Estimates from a network trained on simulations:

ML-DFT (r2SCAN) gives trigonal PdBiTeO6 [P-31c] a static relative permittivity of 25.3. ML-r2SCAN+rVV10 gives tetragonal V4TiSi3Se10S [I4/mmm] a bulk modulus B of 49.8 GPa. ML-r2SCAN with hybrid band edges gives a-B0.7Y0.3O1.5 deposited on Si (remark: a learned potential made the glass; this method failed a lab check) a conduction band offset (CBO, the insulator minus the semiconductor) of 2.58 eV. ML-r2SCAN with HSE06 band edges gives InBi/CdS (0001) (remark: this method failed a lab check) an electron barrier height of 0.21 eV. ML-DFT (r2SCAN) gives tetragonal AcFrF4 [P4/mmm] an estimated Eg of 6.39 eV. ML-r2SCAN, quasi-harmonic to first order predicts that orthorhombic SrB2C16 [Cmmm] has a direction-averaged linear expansion coefficient αL(300 K) computed with the r2SCAN functional of 2.7 ppm/°C. ML-DFT (r2SCAN) predicts that Zr3SnO2(AsO4)4 [P1] has an estimated Eg of 4.30 eV. ML-r2SCAN+rVV10 predicts that cubic CaZn2TeO6 [Fm-3m] has a formation enthalpy of -1.80 eV atom⁻¹. ML-HSE06 + spin-orbit coupling gives the interface of In0.1875Al0.0625Ga0.75As with Al0.75In0.25P (substrate: GaAs(001)) (remark: this method failed a lab check) a conduction band step from the first layer to the second layer of 0.06 eV. ML-r2SCAN with HSE06 band edges predicts that a Hf dopant on a Ta site in orthorhombic Pd3Ta2Se8 [Pbam] (optimal growth conditions for forming the defect) (remark: further charges may be stable) has a ΔHf (EF = E_VBM + Eg/2) of 0.60 eV. ML-DFT (r2SCAN) gives tetragonal AuAlCe2(102) surface [P4/mmm] a WF of 3.07 eV. ML-hybrid DFT (HSE06) gives orthorhombic IrRuO5 [C222_1] an estimated Eg of 0.00 eV. ML-DFT (r2SCAN) predicts that tetragonal Ti2Ca3C5 [I4/mmm] has an estimated Eg of 0.00 eV. ML-DFT (r2SCAN) gives Ge45Se29Ga26 glass (remark: a learned potential made the glass) a low-frequency dielectric constant of 17.8. ML-r2SCAN+rVV10 predicts that the Ta (100)/MoP2 (111) interface, fit 2 (remark: this method failed a lab check) has an ideal work of separation (W_sep) of 4.41 J/m^2. ML-r2SCAN with hybrid band edges predicts that a-Hf0.8Ba0.2O1.1N0.47 deposited on 1L-MoS2 (remark: a learned potential made the glass; this method failed a lab check) has a conduction band offset (CBO, the insulator minus the semiconductor) of 2.61 eV. ML-DFT (r2SCAN) gives Rb6Sr5UAs2S8 [P-1] a valence-band hole effective mass of 4.2 m0. ML-r2SCAN with HSE06 band edges predicts that an O dopant on a N site in cubic YN [Fm-3m] (optimal growth conditions for forming the defect) (remark: further charges may be stable) has a ΔHf (EF = E_VBM + Eg/2) of -1.34 eV. ML-DFT (r2SCAN) gives rhombohedral Ga2SrBa2Sb4O12 [R-3c] an electron effective mass m* of 1.38 m0. ML-r2SCAN with hybrid band edges predicts that amorphous Ti0.9Zr0.1O2 on monolayer WSe2 (remark: a learned potential made the glass; this method failed a lab check) has a conduction band offset (CBO, the insulator minus the semiconductor) of -0.31 eV. ML-DFT (r2SCAN) gives Ba3Sr3Ga2N6 [C2] a valence-band hole effective mass of 2.68 m0. ML-DFT (r2SCAN) predicts that monoclinic SnZnAg2Te3S [Cm] has a shear modulus of 15.7 GPa. ML-r2SCAN+rVV10 with HSE06 band edges predicts that Mg on Sc's site in AgScTe2 [I-42d] (remark: further charges may be stable) has a (0/−) defect level above the top of the valence band of 0.16 eV. ML-DFT (r2SCAN) gives orthorhombic MgLiN (remark: without LO-TO splitting) a highest optical phonon frequency at Γ of 635 1/cm. ML-DFT (r2SCAN) predicts that orthorhombic La6Si2Bi [Immm] has a shear modulus of 23.3 GPa. ML-r2SCAN+rVV10 gives monoclinic LaDy2Ag3Te6 [C2/m] a valence-band hole effective mass of 0.34 m0. ML-HSE06 + spin-orbit coupling predicts that the interface of ZnTe0.8125S0.1875 with Al0.8125In0.1875As (substrate: GaAs(001)) (remark: this method failed a lab check) has a conduction band step from the first layer to the second layer of -0.32 eV. ML-DFT (r2SCAN) gives ZnO-SnO2-Ga2O3 glass (molar ratio 47.3:42.9:9.9) (remark: a learned potential made the glass) a low-frequency dielectric constant of 14.1. ML-hybrid DFT (HSE06) predicts that a Mg dopant on an Al site in orthorhombic AlCa3P3 [Pnma] (remark: further charges may be stable) has a (0/−) defect level above the top of the valence band of 0.08 eV. ML-DFT (r2SCAN) predicts that triclinic Bi2LuO4Br [P-1] (300 K) has a lattice thermal conductivity without isotope scattering of 4.0 W m-1 K-1. ML-hybrid DFT (HSE06) predicts that LaAlN2 [P3121] has a formation enthalpy of -1.48 eV atom⁻¹. ML-DFT (r2SCAN) predicts that a neutral C vacancy in Y2B3C2 [Cmmm] (C-rich) has an energy of formation of 2.02 eV.